The (010) surface of Hg2CdS3 (Cc) was studied in ML-DFT-r2SCAN, where its surface energy equals 0.3 J/m².
amorphous Al77Ta17Co6 oxide was studied in ML-DFT-r2SCAN (remark: a learned potential made the glass), where its static dielectric constant equals 11.
Within ML-r2SCAN+rVV10 with HSE06 band edges, a film of PtSn(10-10) [P63/mmc] on InVO4(011) [Cmcm] (remark: this method failed a lab check) is found to have an electron barrier of 1.2 eV.
Within ML-DFT-r2SCAN, In7ScO12 (P21, no. 4) is found to have a static dielectric constant of 13.